Estimated by a model fitted to DFT

diamond cubic Si in Fd-3m, C on Si's site next to P on Si's site; surrogate HSE06; binding energy at E_F = mid-gap -0.57 eV
2H-MoS2 in P63/mmc, first-neighbour pair formed by one Si atom in place of a host Mo atom and the Zr-on-Mo substitution; estimated HSE06; fixed-charge binding energy for Si_Mo(-1) + Zr_Mo(-2) → Si_Mo–Zr_Mo(-3) -0.5 eV
rutile SnO2, first-neighbour pair formed by one Zr atom in place of a host Sn atom and N substituting for O; ML-HSE06; charge-neutral pair binding energy -0.21 eV
CuAu-I ordered InGaAs2, sodium on the indium site paired with sulfur substituting for arsenic, an ordered alloy; surrogate HSE06; binding energy (positive if they attract) (between neutral defects) 1.53 eV
cubic GaAs, nearest-neighbor pair of substitutional S on the As sublattice and Ba in place of one Ga atom; surrogate HSE06; binding energy (positive if they attract) (between neutral defects) 1.96 eV
beta-Si3N4, nearest-neighbor pair of a Zn atom occupying a Si site and substitutional Hf on the Si sublattice; ML-estimated HSE06; complex binding energy, Hf_Si(0) + Zn_Si(-2) → Hf_Si–Zn_Si(-2) 0.17 eV
C in Fd-3m, P on the C sublattice with an extra Ni atom between lattice sites as its nearest neighbour; estimated HSE06; binding energy at E_F = the conduction band's bottom 2.24 eV
cubic BN, nearest-neighbor pair of S at a N site and Cl substituting for N; surrogate HSE06; Fermi-level-dependent binding energy at mid-gap -1.57 eV